Machine-learning estimates, not calculations

Task: estimate the ML-estimated HSE06 result for C on O's site next to Si on Zn's site in wurtzite ZnO (P63mc).
Answer: pairing energy (positive means attraction) for (C_O–Si_Zn)^{+2} formed from C_O^{0} + Si_Zn^{+2} 0.3 eV

Q: What does estimated HSE06 give for Sn on Si's site next to interstitial Li in zinc-blende SiGe (F-43m) (an ordered alloy)?
A: The pairing energy (positive means attraction) for Fermi energy at the conduction band edge is 0.09 eV.

Q: What does ML-estimated HSE06 give for O incorporated on the Te sublattice adjacent to P incorporated on the Te sublattice (OTe–PTe) in sphalerite zinc telluride?
A: The pairing energy (positive means attraction) for (O_Te–P_Te)^{-1} formed from O_Te^{0} + P_Te^{-1} is 0.09 eV.

Task: estimate the ML-predicted HSE06 result for As on O's site next to P on Si's site in ZrSiO4 (I41/amd).
Answer: pairing energy (positive means attraction) for (As_O–P_Si)^{+4} formed from As_O^{+3} + P_Si^{+1} -0.69 eV

Task: estimate the estimated HSE06 result for Hf incorporated on the W sublattice adjacent to an O interstitial defect (Hf_W–O_i) in 2H-tungsten disulphide (P63/mmc, hexagonal).
Answer: pairing energy (positive means attraction) for (Hf_W–O_i)^{0} formed from Hf_W^{0} + O_i^{0} 0.73 eV

Q: What does ML-predicted HSE06 give for Ba incorporated on the Zr sublattice adjacent to Re incorporated on the Zr sublattice (BaZr–ReZr) in monoclinic zirconium dioxide (P21/c, monoclinic)?
A: The pairing energy (positive means attraction) for (Ba_Zr–Re_Zr)^{+4} formed from Ba_Zr^{+1} + Re_Zr^{+3} is -0.49 eV.

Q: What does ML-estimated HSE06 give for Be incorporated on the Ga sublattice adjacent to a Fe interstitial defect (Be_Ga–Fe_i) in zincblende gallium(III) arsenide (F-43m, cubic)?
A: The pairing energy (positive means attraction) for neutral pair from neutral constituents is 1.3 eV.

Task: estimate the ML-HSE06 result for Fe incorporated on the Si sublattice adjacent to Na incorporated on the Si sublattice (FeSi–NaSi) in zircon-type hafnium orthosilicate.
Answer: pairing energy (positive means attraction) for neutral pair from neutral constituents 0.92 eV

Task: estimate the estimated HSE06 result for Re incorporated on the Ti sublattice adjacent to Sc incorporated on the Ti sublattice (ReTi–ScTi) in anatase (titania).
Answer: pairing energy (positive means attraction) for Fermi level at the host's own trapped hole's level -0.13 eV

Task: estimate the surrogate HSE06 result for As on Te's site next to O on Te's site in zinc-blende CdTe (F-43m).
Answer: pairing energy (positive means attraction) for (As_Te–O_Te)^{-1} formed from As_Te^{-1} + O_Te^{0} 0.1 eV

Task: estimate the ML-estimated HSE06 result for Ag incorporated on the Hf sublattice adjacent to an O self-interstitial (Ag_Hf–O_i) in monoclinic hafnia.
Answer: pairing energy (positive means attraction) for (Ag_Hf–O_i)^{0} formed from Ag_Hf^{0} + O_i^{0} 1.4 eV

Task: estimate the ML-estimated HSE06 result for Fe on In's site next to interstitial C in bixbyite In2O3 (Ia-3).
Answer: pairing energy (positive means attraction) for (Fe_In–C_i)^{+3} formed from Fe_In^{0} + C_i^{+3} 2.01 eV